Approximate values from a learned model for possibly hypothetical materials (not first-principles results)

Formula, Theory, Remark, Electron Schottky barrier [eV]
PtSn2 on top of AlGaSb2(001), ML-r²SCAN with HSE06 band edges, this method failed a lab check, 0.50
Y3Au2 on top of AlGaN2(0001), ML-r²SCAN with HSE06 band edges, this method failed a lab check, 1.22
TaCo2Ga on top of SiGe(110), ML-r²SCAN with HSE06 band edges, this method failed a lab check, 0.61
LaZn on top of GaAs(100), ML-r²SCAN with HSE06 band edges, this method failed a lab check, 0.24
HfOs on β-Ga2O3(001), ML-r²SCAN with HSE06 band edges, this method failed a lab check, -0.10
W5Si3 on GaN(000-1), ML-r²SCAN with HSE06 band edges, this method failed a lab check, 0.28
ErH2 on top of Ge(111), ML-r²SCAN with HSE06 band edges, this method failed a lab check; 4f levels left out, 0.39
GdB6 on α-Ga2O3(0001), ML-r²SCAN with HSE06 band edges, this method failed a lab check; 4f levels left out, 0.05
YGa2 on top of GaAs(100), ML-r²SCAN with HSE06 band edges, this method failed a lab check, 0.40
CuS on Ge(111), ML-r²SCAN with HSE06 band edges, this method failed a lab check, 0.47
"Sc3CoC4 on Si(111), with segregated Pt", ML-r²SCAN with HSE06 band edges, this method failed a lab check, 0.47
ScNi2Ga on In2AsP(110), ML-r²SCAN with HSE06 band edges, this method failed a lab check, -0.31
PtAl2 on Si(001), ML-r²SCAN with HSE06 band edges, this method failed a lab check, 0.69
TaPd2 on top of InGaP2(001), ML-r²SCAN with HSE06 band edges, this method failed a lab check, 0.82
Ir2P on Ge(110), ML-r²SCAN with HSE06 band edges, this method failed a lab check, 0.54
TiNi2Ga on Si(111), ML-r²SCAN with HSE06 band edges, this method failed a lab check, 0.38